In2GaAlP4 (P2221) / ML-r2SCAN / predicted bandgap 1.75 eV
LaMgBiO (P4/nmm, tetragonal) / ML-HSE06 / predicted bandgap 1.18 eV